Surrogate-model predictions

estimated DFT-HSE06 gives a defect pair of a lutetium-on-hafnium substitution and a tin-on-hafnium substitution in monoclinic HfO₂ an association energy ((Lu_Hf–Sn_Hf)[+1] from Lu_Hf[+1] + Sn_Hf[0], energy released on pairing) of 0.16 eV. estimated DFT-HSE06 gives a defect pair of a tin-on-aluminum substitution and hydrogen in an interstitial position in alpha-Al₂O₃ [R-3c, #167] an association energy (Fermi level at the valence band maximum, energy released on pairing) of -0.33 eV. ML-DFT-HSE06 gives a defect pair of a magnesium-on-silicon substitution and a nitrogen-on-silicon substitution in 4H-SiC an association energy (neutral pair from neutral constituents, energy released on pairing) of 2.6 eV. ML-predicted DFT-HSE06 predicts that a defect pair of a barium-on-silicon substitution and a silicon-site vacancy in alpha-quartz SiO₂ has an association energy (neutral pair from neutral constituents, energy released on pairing) of 4.95 eV. estimated DFT-HSE06 predicts that a defect pair of a hafnium-on-gallium substitution and lithium in an interstitial position in wurtzite GaN [P6₃mc, #186] has an association energy (Fermi level at the conduction band minimum, energy released on pairing) of -0.39 eV. ML-estimated DFT-HSE06 predicts that a defect pair of a calcium-on-zirconium substitution and a calcium-on-zirconium substitution in ordered Hf₀.₅Zr₀.₅O₂ [Pc, #7] (an ordered alloy) has an association energy ((Ca_Zr–Ca_Zr)[+1] from Ca_Zr[0] + Ca_Zr[0] + h⁺, energy released on pairing) of 0.86 eV. surrogate DFT-HSE06 predicts that a defect pair of a calcium-on-zirconium substitution and lithium in an interstitial position in monoclinic ZrO₂ has an association energy (neutral pair from neutral constituents, energy released on pairing) of 3.89 eV. ML-DFT-HSE06 predicts that a defect pair of carbon in an interstitial position and manganese in an interstitial position in diamond cubic Si [Fd-3m, #227] has an association energy ((Cᵢ–Mnᵢ)[-1] from Cᵢ[-1] + Mnᵢ[0], energy released on pairing) of 2.23 eV.